Machine-learning estimates, not calculations

Formula & Space group & System & Theory & Remark & Result \\
\hline
alpha-alumina & R-3c & Mo$_{\mathrm{Al}}$-Fe$_{\mathrm{Al}}$ & surrogate DFT-HSE06 & - & association energy (neutral defects, energy released on pairing) 1.05 eV \\
4H-silicon carbide & - & Cl$_{\mathrm{Si}}$-B$_{\mathrm{Si}}$ & ML-DFT-HSE06 & shallow levels aren't counted & charge-state transition level (2+/+) referenced to the VBM 1.28 eV \\
alpha-quartz SiO2 & P3221 & C on O's site next to interstitial N & ML-estimated DFT-HSE06 & - & association energy ((C$_{\mathrm{O}}$-N$_{\mathrm{i}}$) (q = -3) formed from C$_{\mathrm{O}}$ (q = -2) + N$_{\mathrm{i}}$ (q = -1), energy released on pairing) -0.86 eV \\
zircon (ZrSiO$_4$) & - & W$_{\mathrm{Si}}$-Mg$_{\mathrm{Si}}$ & estimated DFT-HSE06 & - & association energy (Fermi energy at mid-gap, energy released on pairing) 1.48 eV \\
monoclinic hafnium oxide & P2$_1$/c & H$_{\mathrm{i}}$-Cu$_{\mathrm{i}}$ & ML-DFT-HSE06 & shallow levels aren't counted & charge-state transition level (0/2-) referenced to the VBM 5.2 eV \\
rutile germanium dioxide & - & Fe$_{\mathrm{i}}$-Co$_{\mathrm{i}}$ & estimated DFT-HSE06 & shallow levels aren't counted & charge-state transition level (+/0) referenced to the VBM 3.7 eV \\
zinc-blende gallium antimonide & - & Li$_{\mathrm{Ga}}$-Cu$_{\mathrm{Ga}}$ & ML-predicted DFT-HSE06 & - & association energy (Fermi energy at the conduction band edge, energy released on pairing) -0.86 eV \\
beta-silicon nitride & P6$_3$/m & S$_{\mathrm{N}}$-C$_{\mathrm{N}}$ & estimated DFT-HSE06 & - & association energy ((C$_{\mathrm{N}}$-S$_{\mathrm{N}}$) (q = +1) formed from C$_{\mathrm{N}}$ (q = 0) + S$_{\mathrm{N}}$ (q = +1), energy released on pairing) 0.12 eV \\
zinc-blende indium phosphide & F-43m & vacancy-assisted diffusion of substitutional C on P sites, net charge 0 & surrogate DFT-r2SCAN & - & migration barrier 2.24 eV \\
cubic boron arsenide & - & Si$_{\mathrm{B}}$-Al$_{\mathrm{B}}$ & ML-estimated DFT-HSE06 & - & association energy ((Al$_{\mathrm{B}}$-Si$_{\mathrm{B}}$) (q = +1) formed from Al$_{\mathrm{B}}$ (q = 0) + Si$_{\mathrm{B}}$ (q = +1), energy released on pairing) -0.04 eV \\
SnO & P4/nmm & Be migration by the interstitial mechanism, tetragonal, charge +2 & ML-DFT-HSE06 & - & migration barrier 0.76 eV \\
wurtzite gallium nitride & P6$_3$mc & Ga$_{\mathrm{i}}$-Ge$_{\mathrm{Ga}}$ & ML-DFT-HSE06 & - & association energy (neutral defects, energy released on pairing) 0.37 eV \\
monoclinic gallium oxide & - & vanadium at an interstitial site neighboring an O interstitial & estimated DFT-HSE06 & - & association energy (Fermi level at the host's own trapped hole's level, energy released on pairing) -0.67 eV \\
wurtzite aluminum nitride & P6$_3$mc & Si$_{\mathrm{Al}}$-Nb$_{\mathrm{Al}}$ & ML-predicted DFT-HSE06 & - & association energy ((Nb$_{\mathrm{Al}}$-Si$_{\mathrm{Al}}$) (q = +3) formed from Nb$_{\mathrm{Al}}$ (q = +2) + Si$_{\mathrm{Al}}$ (q = +1), energy released on pairing) -1.01 eV \\
bixbyite indium oxide & - & vanadium at an interstitial site neighboring Fe at an interstitial site & estimated DFT-HSE06 & - & association energy ((Fe$_{\mathrm{i}}$-vanadium$_{\mathrm{i}}$) (q = +5) formed from Fe$_{\mathrm{i}}$ (q = +2) + vanadium$_{\mathrm{i}}$ (q = +3), energy released on pairing) -1.51 eV \\
wurtzite zinc oxide & P6$_3$mc & N$_{\mathrm{i}}$-Li$_{\mathrm{Zn}}$ & estimated DFT-HSE06 & - & association energy ((Li$_{\mathrm{Zn}}$-N$_{\mathrm{i}}$) (q = +1) formed from Li$_{\mathrm{Zn}}$ (q = -1) + N$_{\mathrm{i}}$ (q = +2), energy released on pairing) 1.98 eV \\